Estimated by a model fitted to DFT

{"formula": "orthorhombic Ta₅B₆(010) on a monoclinic Nb₂Se(001) substrate", "xc": "ML-predicted r2SCAN+rVV10", "work of separation [J m⁻²]": 2.26}